Rough figures, taken from calculations and perturbed at random.

In approximate DFT (r2SCAN), the segregation energy at the most favorable site associated with the Bi impurity in Ta at T = 700 K is -0.66 eV.
Within approximate DFT (r2SCAN), the energy of segregation to the interface from within AlN for the Se-on-N substitutional defect at the interface of AlN on (0001)-oriented GaN (2.85×10¹⁴ per cm²) comes to -0.89 eV.
Modelling the (Sr$_{\mathrm{Hf}}$ + Li$_{\mathrm{i}}$) complex in baddeleyite-type HfO$_2$ with approximate hybrid DFT (HSE06), one finds that the metastable acceptor level (0/-1) below E$_c$ is about 4.9 eV.
The value we adopt for the approximate dielectric-dependent hybrid + SOC valence-band edge of the first layer above that of the second layer of the junction between YScO$_3$ and BiGa$_{0.5}$In$_{0.5}$O$_3$, (001) orientation, at the in-plane lattice constant of KTaO$_3$ is about -0.54 eV.
In the case of Cu on Zn's site next to Li on Zn's site in wurtzite ZnO (P63mc), the acceptor level (0/-1) above E$_v$ from approximate hybrid DFT (HSE06) is about 0.7 eV.
In the case of vacancy-mediated nitrogen diffusion on the oxygen sublattice in bixbyite Sc$_2$O$_3$ (q = -1), the maximum E$_{saddle}$ among steps that move the dopant from approximate DFT (r2SCAN) is 2.46 eV.
Within approximate hybrid DFT (HSE06), the metastable double donor level (+2/+1) above E$_v$ for the (F$_{\mathrm{O}}$ + In$_{\mathrm{Zn}}$) complex in wurtzite ZnO (P6$_3$mc, hexagonal) comes to 2.3 eV.
Approximate DFT (r2SCAN) grain boundary segregation energy per defect for the Mo Σ5(310) grain boundary with substitutional S at the loose site in a 2-fold supercell: about -1.89 eV.
[approximate DFT (r2SCAN)] The grain boundary segregation energy per defect for the Mo Σ13(510) GB with interstitial O at site 1 is about -2.2 eV.
Approximate r2SCAN+rVV10 puts the work of separation without relaxation for monolayer TiS3 on W(100) (remark: the sheet didn't stay whole) at 5.74 J/m2.
When a vertical Sb$_2$Te$_2$Se/PtS$_2$ heterostructure of monolayers is treated with approximate r2SCAN+rVV10 with HSE06 band edges, the conduction-band edge of the top layer above that of the bottom layer is about -0.21 eV.
According to approximate r2SCAN+rVV10 with HSE06 band edges, the Schottky barrier Φ$_n$ for the Cr$_3$C$_2$(001) (Pnma)/AlP(100) (F-43m) interface (remark: this method failed a lab check: a barrier's change between two metals on one substrate) equals about 1.14 eV.
Applied to a-Ti$_{0.50}$Si$_{0.50}$/Si (contact sample 14, dopant: P_Si, plane 3, site 1, NN: 4 Si), approximate HSE06 + SOC gives the n-SBH change as -0.02 eV.
